Approximate values: calculated results with some random noise added.

Within the approximate DFT (r2SCAN) approximation, the segregation energy (from the interior of Si) for Cu (interstitial) at the boundary between the Si₀.₇₅Ge₀.₂₅ layer and the underlying Si(001) (0.84×10¹⁴ atoms/cm²) (remark: the alloy is an ordered stand-in) takes the value about -0.04 eV.
Density functional theory with approximate DFT (r2SCAN) puts the segregation energy (from the interior of Al0.25Ga0.75N) for In in place of Al or Ga at the interface of Al0.25Ga0.75N on GaN(0001) (0.71×10¹⁴ per cm²) at 0.03 eV.
Approximate DFT (r2SCAN) | H (interstitial) at the boundary between the Si₀.₅Ge₀.₅ layer and the underlying Si(111) (0.65×10¹⁴ atoms/cm²) (remark: the alloy is an ordered stand-in) | segregation energy (from the interior of Si) | about -0.04 eV
Estimated segregation energy (from the interior of Ge) for Ga in place of Ge or Si at the interface of Ge on Si(111) (1.95×10¹⁴ per cm²) (approximate DFT (r2SCAN)): 0.1 eV.
Density functional theory with approximate hybrid DFT (HSE06) puts the segregation energy (from the interior of In0.25Ga0.75N) for the In₀.₂₅Ga₀.₇₅N/GaN(0001) heterojunction with an interfacial P_N defect (2.85×10¹⁴ atoms/cm²) at about -0.03 eV.
For the segregation energy (from the interior of GaN) for the Al₀.₂₅Ga₀.₇₅N/GaN(0001) heterojunction with an interfacial Bi_N defect (0.95×10¹⁴ atoms/cm²), the approximate DFT (r2SCAN) value is 0.0 eV.
Turning to Be in place of Al or Ga at the interface of AlAs on GaAs(001) (1.56×10¹⁴ per cm²), the approximate hybrid DFT (HSE06) segregation energy (from the interior of AlAs) amounts to about -0.4 eV.
If you need the segregation energy (from the interior of GaAs) for Sn_Ga or Sn_In at the In₀.₅Ga₀.₅P/GaAs(001) interface (1.56×10¹⁴ atoms/cm²), approximate DFT (r2SCAN) gives about -0.2 eV.
In the approximate DFT (r2SCAN) description of substitutional In on the Ge site at the GaAs/Ge(110) interface (1.46×10¹⁴ atoms/cm²), the segregation energy (from the interior of Ge) is about -0.15 eV.
Note on the In₀.₂₅Ga₀.₇₅As/GaAs(001) heterojunction with an interfacial N_As defect (0.78×10¹⁴ atoms/cm²): segregation energy (from the interior of In0.25Ga0.75As) with approximate DFT (r2SCAN) is 0.02 eV.
Note on substitutional Se on Ge or Si sites at the Ge/Si₀.₂₅Ge₀.₇₅(001) interface (1.59×10¹⁴ atoms/cm²) (remark: the alloy is an ordered stand-in): segregation energy (from the interior of Ge) with approximate DFT (r2SCAN) is -0.1 eV.
For the segregation energy (from the interior of Ge) of P in place of Ge at the interface of GaAs on Ge(110) (1.46×10¹⁴ per cm²), approximate DFT (r2SCAN) yields -0.16 eV.
Note that the approximate DFT (r2SCAN) segregation energy (from the interior of GaN) for Sc in place of Ga or In at the interface of In0.25Ga0.75N on GaN(0001) (2.85×10¹⁴ per cm²) (remark: a nearly equal site gives another shift) is -0.1 eV.
The approximate DFT (r2SCAN) data give the segregation energy (from the interior of Ge) for Be incorporated on Ge or Si sites at the boundary between the Ge layer and the underlying Si(110) (0.8×10¹⁴ atoms/cm²) as about 0.02 eV.
Turning to substitutional S on the Ge site at the GaAs/Ge(001) interface (1.55×10¹⁴ atoms/cm²), the approximate DFT (r2SCAN) segregation energy (from the interior of Ge) amounts to -0.6 eV.
